compound & symmetry & functional & largest harvesting figure [GPa] \\
\hline
Ra$_{2}$NbO$_{9}$P$_{2}$F & P2$_{1}$ & ML-r2SCAN & 0.13 \\
AgPdGaF$_{6}$ & P1 & ML-r2SCAN & 2.94 \\
La4Cu4O4Se3S & P4mm & ML-r2SCAN & 0.00 \\
Er3AgSiS7 & Cm & ML-r2SCAN & 5.52 \\
TiMgIn$_{2}$Te$_{2}$Se$_{2}$ & C2 & ML-r2SCAN & 1.72 \\
HGaSbF6 & P3m1 & ML-r2SCAN & 1.31 \\
PtP2S6 & C2 & ML-r2SCAN+rVV10 and r2SCAN & 0.31 \\
Sb$_{2}$Te$_{2}$S & R3m & ML-r2SCAN+rVV10 and r2SCAN & 4.13 \\
TiRuAl$_{2}$ intermetallic & F$\bar{4}$3m & ML-r2SCAN & 0.34 \\
Fe$_{4}$Al$_{3}$La$_{4}$K$_{3}$O$_{18}$ & Aea2 & ML-r2SCAN+U and HSE06 & 0.98 \\
calcium silicon nitride & Pna2$_{1}$ & ML-r2SCAN and HSE06 & 30.30 \\
tin silicide (SnSi$_{5}$) & Imm2 & ML-r2SCAN & 0.00 \\
Ba2PaO(PO4)2F & P21 & ML-r2SCAN & 0.35 \\
Li10B14O25Br2 & F23 & ML-r2SCAN & 0.28 \\
SrZn(BO$_{3}$)F & P$\bar{6}$ & ML-r2SCAN & 3.47 \\
AuLa$_{3}$GeS$_{7}$ & P6$_{3}$ & ML-r2SCAN & 2.31 \\
calcium indium scandium sulfide (Ca$_{2}$InScS$_{5}$) & Cmc2$_{1}$ & ML-r2SCAN & 0.76 \\
In4Se3Te & P63mc & ML-r2SCAN+rVV10 and r2SCAN & 0.00 \\
GaZn$_{2}$SbO$_{6}$ & R3 & ML-r2SCAN & 1.85 \\
Pr3Si2O7Cl3 & P21 & ML-r2SCAN & 1.39 \\
lithium strontium germanate & I$\bar{4}$2m & ML-r2SCAN & 13.94 \\
CaPtSeO6 & P312 & ML-r2SCAN+U and HSE06 & 1.07 \\
magnesium cadmium telluride (MgCdTe$_{2}$) & I$\bar{4}$2d & ML-r2SCAN+rVV10 and r2SCAN & 0.21 \\
zinc tin molybdenum oxide (ZnSnMo$_{2}$O$_{6}$) & R3 & ML-r2SCAN+U and HSE06 & 3.42 \\